Machine-learning estimates, not calculations

C2/m Ga2O3(100) on I-4 Cu2ZnGeTe4(100); estimated r²SCAN+rVV10; work of separation: 0.23 J/m²
Nb<sub>2</sub>GaC(0001) (P6<sub>3</sub>/mmc) on top of HfMo<sub>2</sub>(110) (Fd-3m); estimated r²SCAN+rVV10; work of separation: 4.73 J/m²
CrO<sub>2</sub>(101) (P4<sub>2</sub>/mnm) on top of PrBr<sub>3</sub>(10-10) (P6<sub>3</sub>/m); estimated r²SCAN+rVV10 (remark: this method failed a lab check: work of separation); work of separation: 0.64 J/m²
Nb<sub>5</sub>N<sub>6</sub>(10-10) (P6<sub>3</sub>/mcm) on top of HfGe<sub>2</sub>(010) (Cmcm); estimated r²SCAN+rVV10; work of separation: 3.81 J/m²
TbZn(100) (Pm-3m) on top of NaMgF<sub>3</sub>(010) (Pnma); estimated r²SCAN+rVV10 (remark: this method failed a lab check: work of separation); work of separation: 0.94 J/m²
TmAu(111) (Pm-3m) on top of VN(100) (Fm-3m); estimated r²SCAN+rVV10; work of separation: 2 J/m²
ScPt<sub>3</sub>(111) (Pm-3m) on top of TaIr<sub>3</sub>(111) (Pm-3m); estimated r²SCAN+rVV10; work of separation: 5.41 J/m²
Cu<sub>3</sub>Al(001) (Pmmn) on top of BaBr<sub>2</sub>(001) (Pnma); estimated r²SCAN+rVV10 (remark: this method failed a lab check: work of separation); work of separation: 0.59 J/m²
I4/mcm SrS2(001) on F-43m YNiSb(110); estimated r²SCAN+rVV10; work of separation: 2.47 J/m²
P-31c Ti6O(0001) on P63/mmc TaS2(0001); estimated r²SCAN+rVV10; work of separation: 3.41 J/m²
Pm-3m TiRu(100) on Fm-3m LaN(100); estimated r²SCAN+rVV10 (remark: this method failed a lab check: work of separation); work of separation: 2.31 J/m²
Pt<sub>3</sub>Si(11-1) (C2/m) on top of PaAs<sub>2</sub>(001) (P4/nmm); estimated r²SCAN+rVV10; work of separation: 2.38 J/m²